# Surrogate-model predictions for materials that may not exist (not simulated directly)

Calculations on orthorhombic CaMgZn2Te2S2 (Pmma) (for T = 300 K) with ML-r²SCAN+rVV10 yield an isotopically pure lattice thermal conductivity of 2.42 W/(m K).
With ML-DFT (r2SCAN), we obtain for monoclinic Ca2InGeP (P2_1/m) (for T = 300 K) an isotopically pure lattice thermal conductivity of 1.61 W/(m K).
Calculations on trigonal BiB4SbO6F6 (P3_221) (for T = 300 K) with ML-DFT (r2SCAN) yield an isotopically pure lattice thermal conductivity of 1.07 W/(m K).
With ML-r²SCAN+rVV10, we obtain for monoclinic Lu(OH)2Cl (P2_1/m) (for T = 300 K) an isotopically pure lattice thermal conductivity of 5.7 W/(m K).
With ML-r²SCAN+rVV10, we obtain for triclinic BeZnTeSe (P-1) a mean lattice thermal conductivity with one isotope of each element at 300 K by the Boltzmann equation in r2SCAN of 14.6 W/(m K).
With ML-DFT (r2SCAN), we obtain for BaGdCuO2(BO3) (P4bm) (at 300 K) an isotopically pure lattice thermal conductivity of 3.3 W/(m K).
With ML-r²SCAN+rVV10, we obtain for hexagonal RbMgBr3 (P6_3/mmc) (for T = 300 K) an isotopically pure lattice thermal conductivity of 0.80 W/(m K).
Calculations on cubic YCo4Au3O12 (Im-3) (for T = 300 K) with ML-r²SCAN+U yield an isotopically pure lattice thermal conductivity of 16.7 W/(m K).
With ML-DFT (r2SCAN), we obtain for monoclinic Ca2(CN2)I2 (C2/m) (for T = 300 K) an isotopically pure lattice thermal conductivity of 2.34 W/(m K).
Calculations on tetragonal Rb2AuF5 (P4/mmm) (for T = 300 K) with ML-DFT (r2SCAN) yield an isotopically pure lattice thermal conductivity of 0.82 W/(m K).
Calculations on orthorhombic AgRhS2 (Pna2_1) (temperature: 300) with ML-r²SCAN+rVV10 yield a mean lattice thermal conductivity with one isotope of each element at 300 K by the Boltzmann equation in r2SCAN of 1.26 W/(m K).
With ML-r²SCAN+rVV10, we obtain for rhombohedral PbScS3 (R-3) (for T = 300 K) an isotopically pure lattice thermal conductivity of 2.20 W/(m K).